Output of a DFT surrogate for materials that may not exist.

| Formula | Symmetry | System | Theory | Remark | Result |
|---|---|---|---|---|---|
| NaTaO3 | R3c | - | ML-r2SCAN, quasi-harmonic to first order | - | average linear CTE at 300 K (r2SCAN) 11.3 ×10⁻⁶ K⁻¹ |
| Ir2Pb2CO9 | C2/c | - | ML-HSE06 hybrid DFT | - | predicted bandgap energy 0.36 eV |
| S3Tl2 | #9 | - | ML-r2SCAN meta-GGA | - | static dielectric constant 31.5 |
| NbO12Sc2Ta2Y | #15 | - | ML-HSEsol | without LO-TO splitting | highest optical phonon frequency at Γ 865 cm^-1 |
| orthorhombic barium titanate (100) covered by orthorhombic calcium manganite (010) | - | - | ML-r2SCAN+rVV10 with HSE06 band edges | - | VBO (CaMnO3 relative to BaTiO3) -0.08 eV |
| La6Ru2Sn | Immm | (112) surface | ML-r2SCAN meta-GGA | - | vacuum work function 2.73 eV |
| Hf4V6BeAl | P-3m1 | - | ML-r2SCAN meta-GGA | - | modulus of rigidity 47.2 GPa |
| Li2Na3O10P3 | #15 | - | ML-HSE06 hybrid DFT | - | high-frequency dielectric constant ε∞ 2.24 |
| BPt4 | #166 | (0001) face | ML-r2SCAN meta-GGA | - | vacuum work function 5.55 eV |
| Hf2Hg6TeSe3F12 | P-3m1 | - | ML-r2SCAN+rVV10 | - | heat of formation -2.25 eV atom⁻¹ |
| SrEuHf2O6 | Cmmm | Sr vacancy | ML-r2SCAN with HSE06 band edges | further charges may be stable | acceptor level (0/-) above Ev 0.48 eV |
| Cu7F46PdRbRh7Zn7 | #102 | - | ML-r2SCAN meta-GGA | - | predicted bandgap energy 0.00 eV |
| Ge22Sb14S64 glass | - | - | ML-r2SCAN+D3 | a learned potential made the glass | formation energy per atom -0.26 eV atom⁻¹ |
| BiCuFe3Sb3Sc5 | #38 | (100) face | ML-r2SCAN+rVV10 | - | vacuum work function 3.66 eV |
| interface of PbZr0.25Sn0.75O3 with strontium stannate (substrate: PbHfO3(001)) | - | - | an ML model of a dielectric-dependent hybrid+SOC | this method failed a lab check | CBO (SrSnO3 relative to PbZr0.25Sn0.75O3) -0.69 eV |
| ErPt3 in contact with Ga2AsP (110) | - | - | ML-r2SCAN with HSE06 band edges | this method failed a lab check; 4f levels left out | n-type Schottky barrier 1.12 eV |
| MoO6P2 | #15 | - | ML-r2SCAN+U | without LO-TO splitting | highest optical phonon frequency at Γ 1260 cm^-1 |
| Ag2F16LiNaTl4 | #2 | - | ML-HSE06 hybrid DFT | - | predicted bandgap energy 1.33 eV |
| CaF2 | Fm-3m | O on F's site | ML-r2SCAN with HSE06 band edges | further charges may be stable | donor level (+/0) above Ev 1.89 eV |
| AsPSn6 | #62 | - | ML-HSE06 with spin-orbit coupling | - | predicted bandgap energy 0.00 eV |
| Ba3Na2NpSc2Se6O6 | P1 | - | ML-HSE06 hybrid DFT | - | predicted bandgap energy 1.38 eV |
| I4MgTl2 | #139 | - | ML-GW (G0W0@r2SCAN) | - | predicted bandgap energy 3.88 eV |
| B4Cr2Mn9Ru3Tc6 | #5 | (30-1) face | ML-r2SCAN meta-GGA | - | surface energy σ 2.53 J m⁻² |
| titanium dioxide (100) (P42/mnm) covered by monoclinic Ba3P14 (010) | - | - | ML-r2SCAN+rVV10 with HSE06 band edges | - | VBO (Ba3P14 relative to TiO2) 2.03 eV |